Ca2La5Cu3O15 (P1) by ML-HSE06 -> estimated energy band gap 1.18 eV
Ca3Ge2O7 (Cmcm) by ML-HSE06 -> estimated energy band gap 4.39 eV
Na2(BF4)F (I41/amd) by ML-HSE06 -> estimated energy band gap 9.32 eV
Mn2BiVO6 (Cmc21) by ML-HSEsol -> estimated energy band gap 3.29 eV
strontium hydroxyfluoride (Sr(OH)F) (P63mc) by ML-GW (G₀W₀@r2SCAN) -> estimated energy band gap 8.35 eV
SrFe2F8 (C2221) by ML-HSE06 -> estimated energy band gap 5.14 eV
C2H8I3GeSn (Pna21) by ML-HSE06 -> estimated energy band gap 2.77 eV
LiAgGeSe3 (Imm2) by ML-HSE06 -> estimated energy band gap 0.35 eV
SrCa4Se5 (Immm) by ML-HSE06 -> estimated energy band gap 2.97 eV
IFePtF6 (P42nm) by ML-HSE06 -> estimated energy band gap 2.05 eV
BaCa2ZnSe4 (Cmcm) by ML-HSE06 -> estimated energy band gap 2.65 eV
Ca2Mn6Ru3 (P-62m) by ML-HSE06 -> estimated energy band gap 0.00 eV
AgZnBSe3 (Pna21) by ML-HSE06 -> estimated energy band gap 2.49 eV
ZrCr5P3 (P21/m) by ML-HSE06 -> estimated energy band gap 0.00 eV
Ag2MgIn2S5 (C2) by ML-HSE06 -> estimated energy band gap 1.84 eV
K2AgAsSe4 (I-4) by ML-HSE06 -> estimated energy band gap 1.52 eV